Neural-network predictions for known or invented materials.

GaPdNi2Ca [I-4m2] by ML-DFT-r2SCAN => ε_2 at 0.75 eV excluding the intraband (Drude) term 41.9
PdLa4Cu4FeO13 [P4/m] by ML-r2SCAN+U => phonon contribution to the Helmholtz free energy (T = 1000 K) -272 meV/atom